AcYZnNiO<sub>5</sub> (Fdd2) was studied in ML-hybrid DFT (HSE06), where its estimated energy band gap equals 3.37 eV.
Within ML-DFT (r2SCAN), Cu<sub>2</sub>AgZn<sub>2</sub> (P4/mbm) is found to have a plasma frequency of 7.05 eV.
Within ML-r2SCAN+rVV10, Si12H15ClFP (P21) is found to have an estimated energy band gap of 3.08 eV.
The (10-1) surface plane of Tl<sub>2</sub>LiKTe<sub>4</sub> (P1) was studied in ML-r2SCAN+rVV10, where its VBM depth below vacuum equals 4.90 eV.
the junction between SrSn<sub>x</sub>Ti<sub>1−x</sub>O<sub>3</sub> (x = 0.75) and Sr<sub>0.5</sub>Ca<sub>0.5</sub>Zr<sub>0.5</sub>Hf<sub>0.5</sub>O<sub>3</sub>, (001) orientation, at the in-plane lattice constant of SrTiO<sub>3</sub> was studied in an ML model of a dielectric-dependent hybrid + spin-orbit coupling (remark: this method failed a lab check), where its VBO (SrSn<sub>0.75</sub>Ti<sub>0.25</sub>O<sub>3</sub> − Sr<sub>0.5</sub>Ca<sub>0.5</sub>Zr<sub>0.5</sub>Hf<sub>0.5</sub>O<sub>3</sub>) equals -0.04 eV.
Within ML-DFT (r2SCAN), Y3Ru2Si4 (C2/m) is found to have a shear modulus G of 67 GPa.
an ErSb/AlN(000-1) Schottky junction was studied in ML-DFT (r2SCAN), where its energy per unit interface area equals 1.63 J/m^2.
Ba3Al2O6 (P21) was studied in ML-hybrid DFT (HSE06), where its high-frequency dielectric constant equals 3.09.
Within ML-DFT (r2SCAN), Tl<sub>3</sub>Mo/a-Al<sub>2</sub>O<sub>3</sub> (remark: a learned potential made the glass; this method failed a lab check) is found to have an effective work function of the metal on the dielectric of 3.83 eV.
Within ML-DFT (r2SCAN), Sc2ZrO5 (P21/c) is found to have a clamped-ion permittivity ε<sub>∞</sub> computed with the r2SCAN functional of 4.66.
The (11-20) surface plane of Sc<sub>3</sub>V<sub>6</sub>C<sub>8</sub> (R-3) was studied in ML-DFT (r2SCAN), where its work function φ equals 3.42 eV.
Mn3TeO6 (R-3) was studied in ML-DFT (r2SCAN), where its K<sub>0</sub> equals 131 GPa.
Mg(0001) on NaTlO<sub>2</sub>(10-14) was studied in ML-r2SCAN+rVV10 (remark: this method failed a lab check), where its work per unit area to separate the interface into two free surfaces equals 3.14 J/m^2.
Within ML-DFT (r2SCAN), amorphous Co33Mo36Sr13Hf18 (remark: a learned potential made the glass) is found to have a formation energy relative to the pure elements of 0.24 eV per atom.
Within ML-HSE06 + spin-orbit coupling, the junction between Hg<sub>0.3125</sub>Zn<sub>0.6875</sub>Se<sub>0.375</sub>Te<sub>0.625</sub> and Zn<sub>x</sub>Mg<sub>1−x</sub>Te (x = 0.3125), (001) orientation, at the in-plane lattice constant of ZnTe (remark: this method failed a lab check) is found to have a VBO (Hg<sub>0.3125</sub>Zn<sub>0.6875</sub>Se<sub>0.375</sub>Te<sub>0.625</sub> − Zn<sub>0.3125</sub>Mg<sub>0.6875</sub>Te) of 0.35 eV.
Within ML-DFT (r2SCAN), Ti<sub>2</sub>Pt<sub>3</sub>Cs<sub>3</sub> (Pmm2) is found to have an estimated energy band gap of 0.00 eV.
Within ML-DFT-PBEsol, ZrTaAl<sub>3</sub> (C2) is found to have a formation energy from the elements of -0.40 eV per atom.
The (210) surface plane of C<sub>26</sub>H<sub>39</sub>Cl<sub>2</sub>N<sub>2</sub>O<sub>4</sub>Y (C2) was studied in an ML model of the study of adsorption in HSE06+D4 (starting from r2SCAN's structures), where its HSE06+D4 adsorption energy of hydrogen equals 0.49 eV.
Within ML-DFT (r2SCAN), Cu<sub>5</sub>Si<sub>2</sub> (P4/mmm) is found to have a K<sub>0</sub> of 153 GPa.
Within ML-r2SCAN+rVV10, ZrAl<sub>3</sub>(001) on PtAl(100) (remark: this method failed a lab check) is found to have a work per unit area to separate the interface into two free surfaces of 3.04 J/m^2.
Within ML-r2SCAN with HSE06 band edges, a missing P atom in HgAl<sub>4</sub>P<sub>4</sub>S (R3m) (remark: further charges may be stable) is found to have a (0/+1) thermodynamic transition level above the valence band edge of 1.33 eV.
glassy Co<sub>63</sub>W<sub>15</sub>Zr<sub>5</sub>B<sub>17</sub> was studied in ML-DFT (r2SCAN) (remark: a learned potential made the glass), where its mass density equals 10.62 g/cc.
MgRhN<sub>3</sub>O<sub>2</sub> (P-1) was studied in ML-r2SCAN+U, where its formation energy from the elements equals -0.93 eV per atom.
amorphous Si63Y26La11 oxynitride with 24% N was studied in ML-DFT (r2SCAN) (remark: a learned potential made the glass), where its energy of formation (E<sub>form</sub>) equals -2.76 eV per atom.
the CuPd(110)/diamond-structured C(111) interface was studied in ML-r2SCAN+rVV10 (remark: this method failed a lab check), where its reversible work per unit area to separate the interface into two free surfaces equals 1.79 J/m^2.
Te on O's site in NaZnPO4 (P21/c) was studied in ML-r2SCAN with HSE06 band edges (remark: further charges may be stable), where its (−1/0) thermodynamic transition level above the valence band edge equals 5.29 eV.
sodium zinc pyrophosphate (P2<sub>1</sub>/c) was studied in ML-DFT (r2SCAN), where its estimated energy band gap equals 5.10 eV.
Within ML-DFT (r2SCAN), a neutral missing O atom in Cu<sub>3</sub>SnO (Pm-3m) (in the oxygen-rich limit) is found to have a formation energy E<sub>f</sub> of 1.98 eV.
87.6SiO<sub>2</sub>·9.3BaO·3.1Al<sub>2</sub>O<sub>3</sub> glass was studied in ML-r2SCAN+rVV10 (remark: a learned potential made the glass), where its formation energy relative to the pure elements equals -3.03 eV per atom.
Within ML-DFT (r2SCAN), a Hf<sub>2</sub>Cu/H-terminated diamond(110) Schottky junction is found to have an energy per unit interface area of 0.87 J/m^2.
Within ML-r2SCAN+rVV10, the Cd(0001)/rutile-structured GeO<sub>2</sub>(100) interface (remark: this method failed a lab check) is found to have a reversible work per unit area to separate the interface into two free surfaces of 0.50 J/m^2.
Within ML-DFT (r2SCAN), CsHfAsSe (P2<sub>1</sub>/m) is found to have a formation energy from the elements of -1.26 eV per atom.